A fitted model's guesses (not calculations):

compound, symmetry, system, method, remark, result
LaRbP2S6, Cm, -, ML-r2SCAN+rVV10, -, V/N 26.6 Å³ per atom
V2C, P-3m1, -, ML-DFT-PBEsol, -, V/N 10.7 Å³ per atom
RuTi2Se4, P-1, -, ML-DFT-r2SCAN, -, paramagnetic Curie–Weiss temperature 26 K
MgMn2PdF8, Cm, -, ML-r2SCAN+U+rVV10 shifted to the HSE06 gap, -, estimated onset energy in excess of the band gap E_g 0.124 eV
AlGaAg2S4, I-4, "substitutional beryllium on the aluminum site (Be_Al), defect formation energy minimized over growth conditions", ML-r2SCAN with HSE06 band edges, further charges may be stable, "formation energy (charge +1, Fermi level at VBM) 1.34 eV"
CdSr4F10, R-3m, -, ML-DFT-HSE06, -, estimated E_g (direct) 7.25 eV
CrAs2S6, P-31m, -, ML-DFT-r2SCAN, -, electronic DOS g(E_F) 0.316 per eV per atom
KMgF3 (110) covered by GaP (111)B, -, -, ML-r2SCAN+rVV10 with HSE06 band edges, -, conduction band discontinuity ΔE_c (positive if higher in the film) -1.71 eV
AuTa2Te, Cmcm, -, ML-r2SCAN+rVV10, -, stiffness matrix element C44 23.0 GPa
ZnInB2F8, P-3, -, ML-DFT-HSE06, -, electronic contribution to the polarizability 12.8 Å³ per formula unit
ZnBa2O3, C2/c, -, ML-DFT-r2SCAN, -, Fröhlich coupling constant α for electrons 2.21
Li4Al3Cr3Sb2O16, Cm, -, ML-r2SCAN+U, -, E-modulus 232 GPa
Ba3AsP2, P-62m, -, ML-r2SCAN+rVV10, -, energy separation between the two lowest conduction bands 0.21 eV
FeTeO6, P2_1/c, 300 K, ML-DFT-r2SCAN, -, phonon thermal conductivity for a grain size of 100 nm 6.5 W m⁻¹ K⁻¹
KLaSiS4, P21, -, ML-r2SCAN shifted to the HSE06 gap, -, photon energy at which the direct absorption coefficient reaches 10 μm⁻¹ 4.39 eV
W3MgFe4Ca2, P-4m2, -, ML-DFT-r2SCAN, -, "v_F,rms 2.46 ×10⁵ m/s"
AlScSiO5, Pmma, -, ML-DFT-r2SCAN, -, vibrational Helmholtz free energy at 100 K 89.6 meV per atom
HfMgSe3, Ama2, -, ML-r2SCAN+rVV10, -, effective mass of holes in the c direction 0.97 m₀
CoZnAl3La3B2, F-43m, -, ML-DFT-r2SCAN, -, transport spin polarization P_t 5 %
AlLi3O3, P2_1/c, "aluminum vacancy (V_Al), defect formation energy minimized over growth conditions", ML-r2SCAN with HSE06 band edges, further charges may be stable, "formation energy (charge +1, Fermi level at VBM) 3.46 eV"
W4Ti, I4/m, -, ML-DFT-r2SCAN, -, net magnetization 0.000 Bohr magnetons per atom
Am3FeN4, Cmmm, -, ML-DFT-r2SCAN, -, DOS at the Fermi level (SOC included) 0.97 per eV per atom
Mg6Sc3AlAsPd3, P2, -, ML-DFT-r2SCAN, -, Θ_D 334 K
CuP4RuI4, P-1, -, ML-r2SCAN shifted to the HSE06 gap, -, "ideal solar cell efficiency η (thickness L = 0.5 μm, direct absorption) 21.1 %"